Task: estimate the ML-r2SCAN with HSE06 band edges result for AuCu on AlN(0001) (remark: this method failed a lab check).
Answer: Schottky barrier height for electrons 2.39 eV

Q: What does ML-r2SCAN with HSE06 band edges give for Sc₂Pt on a Ga₂AsSb(110) substrate (remark: this method failed a lab check)?
A: The Schottky barrier height for electrons is -0.02 eV.

Q: What does ML-r2SCAN with HSE06 band edges give for VGe2 on CdSe(0001) (remark: this method failed a lab check)?
A: The Schottky barrier height for electrons is -0.25 eV.

Task: estimate the ML-r2SCAN with HSE06 band edges result for Sc₅Si₃ on a Si(001) substrate, with interfacial Ca (remark: this method failed a lab check).
Answer: Schottky barrier height for electrons 0.12 eV

Q: What does ML-r2SCAN with HSE06 band edges give for Co on a SiGe(110) substrate (remark: this method failed a lab check)?
A: The Schottky barrier height for electrons is 0.71 eV.

Task: estimate the ML-r2SCAN with HSE06 band edges result for LaC₂ on a 6H-SiC(0001̄) substrate (remark: this method failed a lab check).
Answer: Schottky barrier height for electrons 1.95 eV

Task: estimate the ML-r2SCAN with HSE06 band edges result for AuZn on a 6H-SiC(0001̄) substrate (remark: this method failed a lab check).
Answer: Schottky barrier height for electrons 2.40 eV

Q: What does ML-r2SCAN with HSE06 band edges give for NiP₃ on a diamond(001) substrate (remark: this method failed a lab check)?
A: The Schottky barrier height for electrons is 4.11 eV.

Q: What does ML-r2SCAN with HSE06 band edges give for CoAl on a Ga₂AsP(001) substrate (remark: this method failed a lab check)?
A: The Schottky barrier height for electrons is 0.99 eV.

Task: estimate the ML-r2SCAN with HSE06 band edges result for ZrRu₂ on an In₂AsP(110) substrate (remark: this method failed a lab check).
Answer: Schottky barrier height for electrons -0.13 eV

Q: What does ML-r2SCAN with HSE06 band edges give for VGe2 on Ge(111) (remark: this method failed a lab check)?
A: The Schottky barrier height for electrons is 0.65 eV.

Task: estimate the ML-r2SCAN with HSE06 band edges result for Re₂P on a H-terminated diamond(111) substrate (remark: this method failed a lab check).
Answer: Schottky barrier height for electrons 4.90 eV

Task: estimate the ML-r2SCAN with HSE06 band edges result for HfOs on a ZnO(0001̄) substrate (remark: this method failed a lab check).
Answer: Schottky barrier height for electrons 0.25 eV

Task: estimate the ML-r2SCAN with HSE06 band edges result for Ti₂AlN on an AlGaN₂(0001̄) substrate (remark: this method failed a lab check).
Answer: Schottky barrier height for electrons 0.61 eV

Task: estimate the ML-r2SCAN with HSE06 band edges result for CuAl on an AlSb(001) substrate (remark: this method failed a lab check).
Answer: Schottky barrier height for electrons 0.89 eV

Q: What does ML-r2SCAN with HSE06 band edges give for Hf₂Si on a 3C-SiC(001) substrate (remark: this method failed a lab check)?
A: The Schottky barrier height for electrons is 0.43 eV.

Task: estimate the ML-r2SCAN with HSE06 band edges result for Sr₅Ge₃ on a ZnO(0001̄) substrate (remark: this method failed a lab check).
Answer: Schottky barrier height for electrons 0.15 eV

Q: What does ML-r2SCAN with HSE06 band edges give for Pd₅In₃ on an InGaAs₂(001) substrate (remark: this method failed a lab check)?
A: The Schottky barrier height for electrons is 0.02 eV.

Task: estimate the ML-r2SCAN with HSE06 band edges result for VIr on a diamond(111) substrate (remark: this method failed a lab check).
Answer: Schottky barrier height for electrons 4.06 eV

Task: estimate the ML-r2SCAN with HSE06 band edges result for IrTe₂ on a c-BN(001) substrate (remark: this method failed a lab check).
Answer: Schottky barrier height for electrons 3.42 eV

Q: What does ML-r2SCAN with HSE06 band edges give for LaC₂ on a CdTe(001) substrate (remark: this method failed a lab check)?
A: The Schottky barrier height for electrons is -0.14 eV.

Q: What does ML-r2SCAN with HSE06 band edges give for GdSi on α-Ga2O3(0001) (remark: this method failed a lab check; 4f levels left out)?
A: The Schottky barrier height for electrons is 0.03 eV.

Task: estimate the ML-r2SCAN with HSE06 band edges result for Sc2Pt on AlP(001) (remark: this method failed a lab check).
Answer: Schottky barrier height for electrons 0.31 eV

Task: estimate the ML-r2SCAN with HSE06 band edges result for VZn₃ on a GaSb(001) substrate (remark: this method failed a lab check).
Answer: Schottky barrier height for electrons 0.48 eV